Estimates, from a fitted model

# ML-estimated transverse acoustic velocity [km s⁻¹]; ML-estimated Debye characteristic temperature [kelvin]; ML-estimated shear modulus [GPa]; ML-estimated heat of formation [eV atom⁻¹]
Ti2.5Hf0.5AlCN (P63/mmc) is 4.89, 640, 133, -1.16
InSe3TlZn is 1.60, 170, 15.5, -0.64
KFe1.96Co0.04As2 is 2.14, 230, 22.6, -0.36
As3Ba2PSnZn2 is 2.37, 250, 30.9, -0.73
Al4NdRh is 3.43, 410, 64, -0.71
AuTa8 is 2.17, 250, 79, -0.07
Ti0.92V0.08C0.97 is 6.3, 920, 193, -0.95